Estimates for ideal, clean interfaces

Compound	Theory	Remark	Result
Fd-3m LaPt2(111) on R-3m HgIn(01-12)	ML-r2SCAN+rVV10	-	work per unit area to separate the interface into two free surfaces 2.25 J m⁻²
Y (0001) on a TaN (001) (rock salt structure) substrate	ML-r2SCAN+rVV10	this method has passed no lab check, and failed one on pairs that react	reversible work per unit area to separate the interface into two free surfaces 2.73 J m⁻²
TaN (10-11) [P-62m]/ScRh3 (110) [Pm-3m] stack	ML-r2SCAN+rVV10	-	work per unit area to separate the interface into two free surfaces 3.68 J m⁻²
Cr(110) on MgCO3(10−14) (calcite structure)	ML-r2SCAN+rVV10	this method failed a lab check: a work of adhesion's change between two substrates	reversible work per unit area to separate the interface into two free surfaces 0.71 J m⁻²
RuAl (110) [Pm-3m]/KCl (110) [Fm-3m] stack	ML-r2SCAN+rVV10	this method failed a lab check: work of separation	work per unit area to separate the interface into two free surfaces 0.62 J m⁻²
NbRu (101) [P4/mmm]/NbSe2 (0001) [P63/mmc] stack	ML-r2SCAN+rVV10	-	work per unit area to separate the interface into two free surfaces 2.53 J m⁻²
Co2FeAl (100) [Fm-3m]/Ir (110) [Fm-3m] stack	ML-r2SCAN+rVV10	-	work per unit area to separate the interface into two free surfaces 5.17 J m⁻²
Pm-3n W(110) on R-3 Ba2BiSbO6(11-20)	ML-r2SCAN+rVV10	this method failed a lab check: work of separation	work per unit area to separate the interface into two free surfaces 2.52 J m⁻²
P42/mnm TaO2(100) on Fd-3m TiW(110) [bcc (110)]	ML-r2SCAN+rVV10	-	work per unit area to separate the interface into two free surfaces 2.81 J m⁻²
VIr3 (100) [Pm-3m]/ThGe (100) [Fm-3m] stack	ML-r2SCAN+rVV10	-	work per unit area to separate the interface into two free surfaces 4.1 J m⁻²
NiSi2 (110) [Fm-3m]/Sr3P2O8 (01-12) [R-3m] stack	ML-r2SCAN+rVV10	this method failed a lab check: work of separation	work per unit area to separate the interface into two free surfaces 0.64 J m⁻²
LaS (100) [Fm-3m]/Ti3SiC2 (0001) [P63/mmc] stack	ML-r2SCAN+rVV10	-	work per unit area to separate the interface into two free surfaces 2.04 J m⁻²
ZrTe (10-10) [P-6m2]/ZnSe (100) [F-43m] stack	ML-r2SCAN+rVV10	this method failed a lab check: work of separation	work per unit area to separate the interface into two free surfaces 0.32 J m⁻²
Mg (10-10) [P63/mmc]/Hf (10-11) [P63/mmc] stack	ML-r2SCAN+rVV10	-	work per unit area to separate the interface into two free surfaces 2.43 J m⁻²
R-3c Zr3O(10-11) on P-3m1 NiTe2(0001)	ML-r2SCAN+rVV10	-	work per unit area to separate the interface into two free surfaces 2.44 J m⁻²
C2/m TaSb2(10-1) on Fd-3m YRh2(100)	ML-r2SCAN+rVV10	-	work per unit area to separate the interface into two free surfaces 2.53 J m⁻²